Machine-learning estimates for known or invented materials

Compound & Space group & Case & Method & Remark & Result \\
\hline
Ba$_{6}$RhSb$_{2}$Sn & P2$_{1}$/c & - & ML-hybrid DFT (HSE06) & - & predicted bandgap 0.22 eV \\
K$_{12}$Cu$_{5}$GeS$_{12}$(010) surface & P1 & - & ML-DFT (r2SCAN) & - & surface energy 0.25 J/m² \\
MgCdGe$_{2}$N$_{4}$ & I-4 & point defect Al$_{\mathrm{i}}$ & an ML model of the study of a defect (r2SCAN, against HSE06's band edges) & further charges may be stable & ΔH$_{f}$ of the defect at E$_{F}$ = E$_{VBM}$ + E$_{g}$/2 in its most favorable growth limit 3.95 eV \\
Sr$_{2}$Ca$_{6}$PtNa & P2$_{1}$/m & - & ML-DFT (r2SCAN) & - & B$_{0}$ 17.0 GPa \\
orthorhombic Bi$_{2}$GeO$_{5}$(100) grown on cubic KBr(100), lattice match 2 & - & - & ML-r2SCAN+rVV10 with HSE06 band edges & - & band offset VBM(Bi$_{2}$GeO$_{5}$) − VBM(KBr) -0.28 eV \\
Li$_{4}$CaBi$_{2}$ & R-3m & - & ML-HSEsol & - & static ε$_{r}$ 17.1 \\
GeB$_{2}$O$_{4}$ & Ama2 & - & ML-hybrid DFT (HSE06) & - & predicted bandgap 5.45 eV \\
Ca$_{3}$Ti$_{2}$O$_{7}$(111) surface & Pbcn & - & ML-DFT (r2SCAN) & - & ionization energy 5.53 eV \\
glassy cobalt-boron (50 at.% Co and 50 at.% B) & - & - & ML-DFT (r2SCAN) & a learned potential made the glass & formation energy E$_{f}$ -0.08 eV/atom \\
BaSrLa2O2F6 & P-1 & - & ML-r2SCAN, quasi-harmonic to first order & - & average linear CTE at 300 K (r2SCAN) 16.1 ppm/K \\
C8H11NO2S & P-1 & - & ML-hybrid DFT (HSE06) & - & predicted bandgap 4.62 eV \\
GaS & R-3m & Ga vacancy & ML-hybrid DFT (HSE06) & further charges may be stable & acceptor level (0/-1) above E$_{v}$ 0.17 eV \\
GaGe$_{8}$As & Pmc2$_{1}$ & - & ML-hybrid DFT (HSE06) & - & predicted bandgap 0.70 eV \\
Sn$_{2}$TiSe$_{6}$ & C2/m & - & ML-hybrid DFT (HSE06) & - & predicted bandgap 0.62 eV \\
CrB on Si(110) & - & - & ML-DFT (r2SCAN) & - & interfacial energy 1.56 J/m² \\
Ba$_{2}$AgAlS$_{4}$ & P2$_{1}$/c & - & ML-r2SCAN+rVV10 & - & B$_{0}$ 47.0 GPa \\